A fitted model's guesses for real and hypothetical materials (not simulated directly):

crystal & symmetry & method & electron effective mass m* [m0] \\
\hline
C₂₀H₂₄Cd₂F₄I₂O₄ & #2 & ML-r2SCAN+rVV10 & 5.2 \\
Sr₈Hf₄V₃SbO₂₄ & #41 & ML-r2SCAN+U & 2.77 \\
Cs₃SrBiZrTe₃ & #2 & ML-r2SCAN & 1.71 \\
C₃H₆NO₅SbZn & #14 & ML-r2SCAN+rVV10 & 2.59 \\
SrTiIn₄FeSiSe₁₂ & #4 & ML-r2SCAN+rVV10 & 6.6 \\
RbP₄F₁₃ & #82 & ML-r2SCAN & 3.2 \\
C₁₀F₁₆Cl₃Li₅Os & #15 & ML-r2SCAN+rVV10 & 14.9 \\
Ba2SbF & I41/amd & ML-r2SCAN & 0.36 \\